Machine-learning estimates, not calculations

Crystal & Space group & System & Functional & Remark & Result \\
\hline
cubic ZnS & - & interstitial Cl next to interstitial N & ML-HSE06 & - & binding energy (attraction positive) for Cl_i(-1) + N_i(0) → Cl_i–N_i(-1) 0.55 eV \\
α-quartz SiO2 & - & single Be atom replacing Si and C on the Si sublattice side by side & surrogate HSE06 & - & association energy for Be_Si(-1) + C_Si(0) → Be_Si–C_Si(-1) 0.9 eV \\
zinc-blende GaAs & - & In occupying one Ga site paired with the Fe-on-Ga substitution at nearest-neighbour distance & estimated HSE06 & shallow levels aren't counted & energy of the 0/-1 transition above the valence band top 0.52 eV \\
HfO2 & - & 0 state of Se(O) diffusing via V(O), polar orthorhombic & ML-predicted r2SCAN & - & hopping barrier for long-range diffusion 2.93 eV \\
bulk 2H-WSe2 & - & Cu_W-Na_i pair & estimated HSE06 & - & binding energy (positive if they attract) (Cu_W(-3) + Na_i(+1) → Cu_W–Na_i(-2)) 1.32 eV \\
GaSb & F-43m & interstitial S atoms, q = -2, zinc-blende & estimated r2SCAN & - & diffusion barrier 1.16 eV \\
hexagonal La2O3 & P-3m1 & one P atom in place of a host La atom adjacent to interstitial O & estimated HSE06 & - & binding energy (positive if they attract) (between neutral defects) 4.38 eV \\
SiC & - & mobile interstitial Sc with charge +3, 4H & estimated HSE06 & - & migration barrier 2.32 eV \\
hexagonal BN & - & Al on B's site next to K on B's site & ML-HSE06 & shallow levels aren't counted & ε(0/-1) referenced to the valence band edge 2.54 eV \\
InGaZnO4 & P2/m & Ag_Ga-Mg_Zn pair, an ordered alloy & estimated HSE06 & - & binding energy (positive if they attract) (Ag_Ga(-2) + Mg_Zn(0) → Ag_Ga–Mg_Zn(-2)) 0.05 eV \\
beta-Ga2O3 & C2/m & As_Ga-S_O complex & surrogate HSE06 & - & binding energy in the neutral charge state 0.28 eV \\
CaF2 & Fm-3m & interstitially diffusing Zr with charge +4, fluorite-type & estimated r2SCAN & - & migration barrier 3.02 eV \\
wurtzite AlN & - & first-neighbour pair formed by substitutional Mo on the Al site and Si at a site normally held by Al & ML-predicted HSE06 & - & binding energy with pair and constituents neutral 1.66 eV \\
GaP & F-43m & interstitial W [0], zinc-blende & surrogate r2SCAN & - & migration energy 1.38 eV \\
zinc-blende ZnSe & - & one As atom in place of a host Zn atom immediately neighbouring a single B atom replacing Zn & estimated HSE06 & shallow levels aren't counted & +1/0 level relative to the VBM 1.3 eV \\
diamond cubic Si & Fd-3m & nearest-neighbor pair of a F_i interstitial and potassium replacing a silicon atom & surrogate HSE06 & - & binding energy with pair and constituents neutral 2.21 eV \\
monoclinic ZrO2 & - & first-neighbour pair formed by substitutional Si on the O site and an interstitial O atom & ML-predicted HSE06 & shallow levels aren't counted & location of ε(+6/+4) above the valence band edge 1.03 eV \\
bixbyite In2O3 & - & Mo on the In site next to the O vacancy & ML-predicted HSE06 & - & neutral-state association energy 0.37 eV \\
HfZrO4 & Pc & nearest-neighbor pair of a N atom at an interstitial site and substitutional B on the Hf sublattice, an ordered alloy & ML-estimated HSE06 & shallow levels aren't counted & +1/0 level relative to the VBM 2.63 eV \\
bixbyite Sc2O3 & - & 1NN complex of Y at a site normally held by Sc with Ba on the Sc sublattice & ML-estimated HSE06 & - & neutral-state association energy 0.08 eV \\
α-Al2O3 & - & Li on Al's site next to interstitial N & ML-HSE06 & shallow levels aren't counted & -1/-2 ionization level above the VBM 4.05 eV \\
Si3N4 & - & Br on the N site paired with a N vacancy, q = -1, β-phase & surrogate HSE06 & - & migration barrier 5.01 eV \\
ZnTe & F-43m & Be_Zn-Ni_i complex & estimated HSE06 & shallow levels aren't counted & +1/0 charge-state transition energy above the VBM 0.52 eV \\
C & Fd-3m & vanadium interstitial defect next to a carbon self-interstitial & surrogate HSE06 & - & pair binding energy ((C$_{\mathrm{i}}$-vanadium$_{\mathrm{i}}$)$^{+}$ from C$_{\mathrm{i}}^{0}$ + vanadium$_{\mathrm{i}}^{+}$, positive = bound) 4.74 eV \\
α-SnO & - & interstitial Be next to interstitial vanadium & ML-estimated HSE & shallow levels aren't counted & double donor level (+1/+2) above E_v 0.48 eV \\
Nb & Im-3m & fluorine migration by the interstitial mechanism, bcc & ML-estimated r2SCAN & - & migration barrier 0.74 eV \\
wurtzite GaN & P63mc & one Re atom in place of a host Ga atom and interstitial N on neighbouring sites & ML-estimated HSE06 & - & energy gain upon Re_Ga(+2) + N_i(+1) → Re_Ga–N_i(+3) -0.2 eV \\
zinc-blende indium monophosphide & - & defect pair of a magnesium atom occupying an indium lattice site and interstitial vanadium & surrogate HSE06 & shallow levels aren't counted & (+2/+1) CTL above the VBM 0.69 eV \\